Surrogate-model predictions

With ML-estimated r²SCAN+rVV10, we obtain for hexagonal Ti(10-10) on hexagonal Co(10-11) a work of separation of 5.26 J/m².

Calculations on Pm-3m KZnF3(110) on Fm-3m K2Te(110) with ML-estimated r²SCAN+rVV10 yield a work of separation of 0.74 J/m².